Estimated by a model fitted to DFT

When monoclinic PbTi₃O₇(100)/cubic Rb₂S(110) is calculated with surrogate r2SCAN+rVV10, the work of separation is 1.02 J/m². We ran surrogate r2SCAN+rVV10 on hexagonal Pt₂B(0001)/orthorhombic KO(111) (remark: this method failed a lab check: work of separation) and found that its work of separation is 0.74 J/m². When P21 Te2O5(001) on P-31m PbSb2O6(11-20) is calculated with surrogate r2SCAN+rVV10, the work of separation is 1.31 J/m². We ran surrogate r2SCAN+rVV10 on hexagonal Ta₂AlC(0001)/cubic PrPt₂(111) and found that its work of separation is 3.96 J/m². We ran surrogate r2SCAN+rVV10 on monoclinic CuAl(101̄)/hexagonal Ti₂AlC(0001) and found that its work of separation is 3.74 J/m². We ran surrogate r2SCAN+rVV10 on orthorhombic ScSi(111)/hexagonal Cr₂AlC(0001) and found that its work of separation is 3.87 J/m². When I4/m Ga2Te5(101) on Pm-3m RbCaF3(110) is calculated with surrogate r2SCAN+rVV10, the work of separation is 0.58 J/m². We ran surrogate r2SCAN+rVV10 on rhombohedral Ni₃S₂(101̄1)/cubic GaP(100) (remark: this method failed a lab check: work of separation) and found that its work of separation is 1.33 J/m². We ran surrogate r2SCAN+rVV10 on orthorhombic Y₄C₅(010)/cubic PrMg(100) and found that its work of separation is 2.18 J/m². We ran surrogate r2SCAN+rVV10 on orthorhombic V₃B₄(001)/cubic MgAu(100) and found that its work of separation is 3.05 J/m². When cubic DyH₂(111)/hexagonal ZnS(0001)A [4H polytype] is calculated with surrogate r2SCAN+rVV10 (remark: this method failed a lab check: work of separation), the work of separation is 1.26 J/m². We ran surrogate r2SCAN+rVV10 on trigonal Sc₂C(011̄1)/trigonal MgI₂(011̄1) (remark: this method failed a lab check: work of separation) and found that its work of separation is 0.74 J/m². We ran surrogate r2SCAN+rVV10 on tetragonal TaRu(110)/cubic Rh(111) and found that its work of separation is 5.81 J/m². We ran surrogate r2SCAN+rVV10 on P6/mmm MgB2(10-11) on Ccce AuSn4(010) and found that its work of separation is 1.36 J/m². We ran surrogate r2SCAN+rVV10 on hexagonal BaAg₅(0001)/trigonal TiTe₂(0001) and found that its work of separation is 1.04 J/m². When rhombohedral NaRhO₂(0001)/rhombohedral LaAlO₃(0001) is calculated with surrogate r2SCAN+rVV10, the work of separation is 1.49 J/m².